Approximate values: calculated results with some random noise added.

Our approximate HSE06 with spin–orbit coupling estimate of the Φ$_{Bn}$ shift for B substituting for Si in plane 2 (site 5, 4 Si neighbors) at the a-Ti$_{0.50}$Si$_{0.50}$/Si interface, wide sample 6 is about 0.2 eV.
Within the approximate hybrid DFT (HSE06) approximation, the ΔE$_{seg}$ (GaN bulk → interface) for Fe incorporated on Ga or In sites at the In$_{0.25}$Ga$_{0.75}$N/GaN(0001) heterojunction interface (2.85 × 10¹⁴ atoms per square centimeter) (remark: a nearly equal site gives another shift) takes the value about 0.04 eV.
The approximate r2SCAN+rVV10 with HSE06 band edges conduction band offset of PtP$_{2}$ with respect to InSb for cubic PtP$_{2}$(110)/cubic InSb(110) is about 1.57 eV.
We report the approximate DFT (r2SCAN) pairing energy for Al$_{Si}^{+1}$ + S$_{O}^{+1}$ ⇌ (Al$_{Si}$–S$_{O}$)$^{+2}$ (positive = bound) for an Al substitutional on Si neighboring a S substitutional on O in alpha-quartz SiO$_{2}$ (P3$_{2}$21) as about 2.7 eV.
With approximate DFT (r2SCAN), the 3D migration barrier for interstitial Br (Br$_{i}$) diffusion in zinc-blende CdTe (-1 charge state) is 0.72 eV.
Q: What is the approximate dielectric-dependent hybrid with spin–orbit coupling conduction band offset of β-Ga$_{2}$O$_{3}$ with respect to β-Al$_{0.5}$In$_{0.25}$Ga$_{1.25}$O$_{3}$ for the β-Al$_{0.5}$In$_{0.25}$Ga$_{1.25}$O$_{3}$/β-Ga$_{2}$O$_{3}$ heterojunction on β-Ga$_{2}$O$_{3}$(001)? A: about -0.19 eV.
Density functional theory with approximate r2SCAN+rVV10 with HSE06 band edges puts the conduction band offset of BN with respect to CsICl$_{2}$ for cubic BN(110)/rhombohedral CsICl$_{2}$(11$\bar{2}$0) at 1.09 eV.
For the InAs/GaSb(001) heterojunction with an interfacial B_Ga defect (1.33 × 10¹⁴ atoms per square centimeter), approximate hybrid DFT (HSE06) gives the band offset shift (InAs − GaSb) as 0.00 eV.
The predicted valence band offset of MoSi$_{2}$N$_{4}$ with respect to CdCl$_{2}$ for the 2D heterostructure CdCl$_{2}$/MoSi$_{2}$N$_{4}$ (remark: this method failed a lab check: barrier for holes), using approximate r2SCAN+rVV10 with HSE06 band edges, is about 3.01 eV.
The table lists the approximate hybrid DFT (HSE06) pairing energy for neutral defects (positive = bound) for a Ge substitutional on Al neighboring a native O interstitial in sapphire (Al$_{2}$O$_{3}$) as about 1.5 eV.
What does approximate r2SCAN+rVV10 give for the interface separation energy of hexagonal BN(0001)/orthorhombic Sb$_{2}$S$_{3}$(100)? 0.22 J m⁻².
